Machine-learning estimates, not calculations

ML-predicted r²SCAN+rVV10 run on Pm-3m LaMg(100) on P4/nmm ZrSiSe(001) finished: work of separation W_sep = 1.6 J m-2
ML-predicted r²SCAN+rVV10 run on R-3m RbLaSe2(10-14) on P3121 AlPO4(0001) finished: work of separation W_sep = 1.23 J m-2
ML-predicted r²SCAN+rVV10 run on P21/m TaS3(10-2) on Fm-3m LuN(100) (remark: this method failed a lab check: work of separation) finished: work of separation W_sep = 0.62 J m-2
ML-predicted r²SCAN+rVV10 run on film of TaO2(100) (P4_2/mnm) on Sn(110) (I4_1/amd) finished: work of separation W_sep = 0.44 J m-2
ML-predicted r²SCAN+rVV10 run on Fd-3m ZnAl2S4(110) on P42/mmc PtS(101) finished: work of separation W_sep = 1.1 J m-2
ML-predicted r²SCAN+rVV10 run on film of Ga(100) (Cmce) on SiO2(100) (P4_32_12) (remark: this method failed a lab check: work of separation) finished: work of separation W_sep = 2.01 J m-2
ML-predicted r²SCAN+rVV10 run on film of VIr3(110) (Pm-3m) on Nb3Au(110) (Pm-3n) finished: work of separation W_sep = 6.38 J m-2
ML-predicted r²SCAN+rVV10 run on film of NiF2(110) (P4_2/mnm) on Ge(100) (Fd-3m) finished: work of separation W_sep = 0.79 J m-2
ML-predicted r²SCAN+rVV10 run on La(001) on Co2Si-type Ni2Si(101) (remark: this method has passed no lab check, and failed one on pairs that react) finished: work of separation W_sep = 3.18 J m-2
ML-predicted r²SCAN+rVV10 run on Pm-3m LaPb3(111) on Im-3m Ta(110) finished: work of separation W_sep = 2.59 J m-2
ML-predicted r²SCAN+rVV10 run on film of Ti(10-11) (P6_3/mmc) on MnTe(10-10) (P6_3/mmc) (remark: this method failed a lab check: work of separation) finished: work of separation W_sep = 2.26 J m-2
ML-predicted r²SCAN+rVV10 run on Fm-3m NbN(100) on Fm-3m PbSe(110) (remark: this method failed a lab check: work of separation) finished: work of separation W_sep = 1.06 J m-2
ML-predicted r²SCAN+rVV10 run on film of PbS(110) (Fm-3m) on AlInN2(100) (Pmc2_1) [wurtzite (11-20)] finished: work of separation W_sep = 0.91 J m-2
ML-predicted r²SCAN+rVV10 run on Fd-3m Pd13Te3(100) on Pm-3m NbO(100) finished: work of separation W_sep = 3.64 J m-2
ML-predicted r²SCAN+rVV10 run on film of IrGe4(0001) (P3_121) on NbB2(0001) (P6/mmm) finished: work of separation W_sep = 4.2 J m-2
ML-predicted r²SCAN+rVV10 run on film of PdCoO2(01-12) (R-3m) on Mg(0001) (P6_3/mmc) finished: work of separation W_sep = 2.47 J m-2